formula & symmetry & case & functional & remark & result \\
\hline
β-Al$_{0.5}$In$_{0.25}$Ga$_{1.25}$O$_3$/β-AlGaO$_3$ heterojunction on β-Ga$_2$O$_3$(010) & - & - & an ML model of a dielectric-dependent hybrid+SOC & this method failed a lab check & conduction band offset of β-AlGaO$_3$ with respect to β-Al$_{0.5}$In$_{0.25}$Ga$_{1.25}$O$_3$ 0.86 eV \\
Fr$_2$MnI$_2$Br$_4$ & No. 139 & - & ML-r²SCAN+U+rVV10 & - & formation enthalpy -1.25 eV/atom \\
single-layer molybdenum diselenide in contact with bismuth(0001) & - & - & ML-r²SCAN+rVV10 & - & work of adhesion W$_{adh}$ for rigid separation 0.29 J/m^2 \\
RbGdCdSe$_3$ & No. 63 & - & ML-r²SCAN+rVV10 & - & B$_0$ 26.6 GPa \\
PbRe2O8·Cu2O & P-1 & - & ML-r²SCANh & without LO-TO splitting & top zone-centre optical mode 988 cm⁻¹ \\
PdIrGe & No. 62 & (101) facet & ML-r²SCAN & - & E$_{surf}$ 1.52 J/m^2 \\
Co$_2$AsPRu$_2$O$_{12}$ & No. 11 & - & ML-r²SCAN+U & - & hole mass 5.7 m₀ \\
Ca$_2$LaNbO$_6$ & No. 7 & zirconium dopant on a lanthanum site & ML-DD-RSH-CAM & further charges may be stable & acceptor level (0/-1) above E$_v$ 5.92 eV \\
AgNpP$_2$S$_6$ & No. 13 & (100) facet, from the bulk band edges & ML-HSE & - & IP 6.46 eV \\
potassium tantalate/La$_{0.5}$Bi$_{0.5}$ScO$_3$ heterojunction on PbSnO$_3$(001) & - & - & an ML model of a dielectric-dependent hybrid+SOC & this method failed a lab check & valence band offset of KTaO$_3$ with respect to La$_{0.5}$Bi$_{0.5}$ScO$_3$ -0.65 eV \\
BaPdSnS$_4$ & No. 140 & tin vacancy defect, optimal growth conditions for forming the defect & ML-r²SCAN+rVV10 with HSE06 band edges & further charges may be stable & formation energy for E$_F$ in the middle of the band gap 2.47 eV \\
TlBe$_2$(AlO$_3$)F$_2$ & No. 155 & (01$\bar{1}$2) facet, from the bulk band edges & ML-r²SCAN & - & IP 6.46 eV \\
amorphous SiO$_2$/HfO$_2$ gate stack with 50% Lu–50% W oxide dipole layer & - & - & ML-r²SCAN & a learned potential made the glass; this method failed a lab check; the HfO2 is largely crystalline & gate threshold voltage shift -0.099 V \\
K21Al2V7ZnSe32 & I-42d & - & ML-r²SCAN+rVV10 & - & shear modulus 9.5 GPa \\
SrCrRhO$_4$ & No. 62 & - & ML-r²SCAN & - & B$_0$ 182 GPa \\
Ni$_6$SnS$_2$ & No. 107 & (110) facet & ML-r²SCAN+rVV10 & - & E$_{surf}$ 1.34 J/m^2 \\
Cd$_5$Te$_4$S & No. 160 & - & ML-r²SCAN & without LO-TO splitting & top zone-centre optical mode 258 cm⁻¹ \\
MgAgSn & No. 62 & - & ML-r²SCAN & - & plasma frequency ω$_p$ 5.25 eV \\
Ti$_2$Ir$_2$O$_7$ & No. 227 & - & ML-r²SCAN+U & - & shear modulus 110 GPa \\
CZTS(001) with a calcium fluoride (110) overlayer, fit 2 & - & - & ML-r²SCAN+rVV10 with HSE06 band edges & - & valence band offset of CaF$_2$ with respect to Cu$_2$ZnSnS$_4$ -4.78 eV \\
RhV & No. 59 & - & ML-r²SCAN & - & shear modulus 84 GPa \\
Ba$_2$BiAlO$_5$ & No. 36 & - & ML-r²SCAN and r²SCAN+rVV10 & - & ε$_s$ 20.5 \\
Ti$_3$Hf$_2$Mo$_2$ & No. 12 & - & ML-r²SCAN & - & formation enthalpy -0.02 eV/atom \\
Ba$_3$Rh$_7$Si$_2$ & No. 166 & - & ML-r²SCAN & - & shear modulus 39.7 GPa \\